Surrogate-model predictions for known or invented materials (not first-principles results).

| crystal | method | remark | formation energy E_f [eV atom⁻¹] |
|---|---|---|---|
| amorphous 43.9Y2O3·56.1GeO2 | ML-r²SCAN | a learned potential made the glass | -3.1 |
| amorphous Ga9Ge4As24Te63 | ML-r²SCAN+D3 | a learned potential made the glass | 0.0 |
| amorphous 78SiO2·18.9La2O3·3Al2O3 | ML-r²SCAN | a learned potential made the glass | -3.2 |
| amorphous 47.1Ga2O3·52.9TiO2 | ML-r²SCAN | a learned potential made the glass | -2.5 |
| amorphous Al0.94La0.06O1.186N0.209 | ML-r²SCAN | a learned potential made the glass | -2.8 |
| amorphous 81SiO2·19Sc2O3 | ML-r²SCAN | a learned potential made the glass | -3.1 |
| amorphous Si53La32Ta15 oxynitride with 37% N | ML-r²SCAN | a learned potential made the glass | -2.5 |
| amorphous Si46Sb11Te13Se30 | ML-r²SCAN+D3 | a learned potential made the glass | -0.1 |
| amorphous 72GeO2·22.2TiO2·5.8Y2O3 | ML-r²SCAN | a learned potential made the glass | -2.5 |
| amorphous Sn31As55S14 | ML-r²SCAN+D3 | a learned potential made the glass | -0.1 |
| amorphous Ge9Si9S48Zr34 | ML-r²SCAN+D3 | a learned potential made the glass | -1.3 |
| amorphous Sb13Te87 | ML-r²SCAN+D3 | a learned potential made the glass | 0.1 |